Surrogate-model predictions

Calculations on rhombohedral PdCoO2(0001) on cubic ScPd3(111) with ML-predicted r2SCAN+rVV10 yield an interface separation energy of 4.4 J m-2.
Calculations on tetragonal Hf2Si(211) on fcc Co(110) with ML-predicted r2SCAN+rVV10 yield an interface separation energy of 3.9 J m-2.
Calculations on tetragonal SnO2(110) on CaFe2O4-type SrIn2O4(001) with ML-predicted r2SCAN+rVV10 yield an interface separation energy of 1.3 J m-2.
With ML-predicted r2SCAN+rVV10, we obtain for cubic TiCoSb(110) on cubic BaS(100) an interface separation energy of 0.8 J m-2.
With ML-predicted r2SCAN+rVV10, we obtain for Pnma ZrGe(001) on Immm RbO(001) (remark: this method failed a lab check: work of separation) an interface separation energy of 0.3 J m-2.
Calculations on Li3PO4(110) (lithiophosphate structure) with a Ta(110) overlayer with ML-predicted r2SCAN+rVV10 (remark: this method failed a lab check: a work of adhesion's change between two substrates) yield a work of interfacial separation per unit area of 0.8 J m-2.
Calculations on P63/m Nb3Se4(11-20) on Fm-3m CdO(100) with ML-predicted r2SCAN+rVV10 (remark: this method failed a lab check: work of separation) yield an interface separation energy of 0.8 J m-2.
Calculations on C(111) (diamond structure) with an Al3Sc(111) overlayer with ML-predicted r2SCAN+rVV10 (remark: this method failed its lab check) yield a work of interfacial separation per unit area of 1.2 J m-2.
With ML-predicted r2SCAN+rVV10, we obtain for tetragonal SrNb4O6(001) on orthorhombic Y3Ge4(001) an interface separation energy of 1.4 J m-2.
With ML-predicted r2SCAN+rVV10, we obtain for L12 VRh3(111) on hexagonal TaSi2(0001) an interface separation energy of 5.4 J m-2.
With ML-predicted r2SCAN+rVV10, we obtain for CuAu(101) on ZnTiO3(0001) (ilmenite structure) (remark: this method failed a lab check: a work of adhesion's change between two substrates) a work of interfacial separation per unit area of 1 J m-2.
Calculations on hexagonal TiB2(10-11) on hexagonal SrCuAs(0001) with ML-predicted r2SCAN+rVV10 (remark: this method failed a lab check: work of separation) yield an interface separation energy of 1.1 J m-2.
With ML-predicted r2SCAN+rVV10, we obtain for F-43m NiMnSb(111) on R-3m PdCoO2(01-12) an interface separation energy of 3 J m-2.
With ML-predicted r2SCAN+rVV10, we obtain for CsCl-type NdCd(110) on tetragonal TiGa3(112) an interface separation energy of 2.3 J m-2.
Calculations on hexagonal Cd(10-10) on orthorhombic NiSi(011) with ML-predicted r2SCAN+rVV10 yield an interface separation energy of 1.9 J m-2.
With ML-predicted r2SCAN+rVV10, we obtain for cubic RuAl(100) on hexagonal Pt2Si3(10-10) an interface separation energy of 4.9 J m-2.
With ML-predicted r2SCAN+rVV10, we obtain for Ta3N5(110) (pseudobrookite structure) with a Pb(111) overlayer (remark: this method failed its lab check) a work of interfacial separation per unit area of 0.8 J m-2.
With ML-predicted r2SCAN+rVV10, we obtain for Pm-3m LuMg(100) on Fm-3m CaS(100) (remark: this method failed a lab check: work of separation) an interface separation energy of 1 J m-2.
Calculations on rock-salt NdS(100) on cubic BeSe(100) with ML-predicted r2SCAN+rVV10 (remark: this method failed a lab check: work of separation) yield an interface separation energy of 1 J m-2.
Calculations on ZrO2(210) (polar orthorhombic hafnia structure) with a Cd(0001) overlayer with ML-predicted r2SCAN+rVV10 (remark: this method failed a lab check: a work of adhesion's change between two substrates) yield a work of interfacial separation per unit area of 0.7 J m-2.
With ML-predicted r2SCAN+rVV10, we obtain for bcc Cs(100) on rock-salt LiF(100) (remark: this method failed a lab check: work of separation) an interface separation energy of 0.2 J m-2.
Calculations on CaCu5-type YCo5(10-10) on tetragonal YSi2(103) with ML-predicted r2SCAN+rVV10 yield an interface separation energy of 3.7 J m-2.
With ML-predicted r2SCAN+rVV10, we obtain for F-43m AlAs(111)A on R-3m Ba2PCl(0001) an interface separation energy of 0.5 J m-2.
Calculations on Fm-3m PtSn2(110) on Fddd Sc2Se3(001) with ML-predicted r2SCAN+rVV10 (remark: this method failed a lab check: work of separation) yield an interface separation energy of 0.6 J m-2.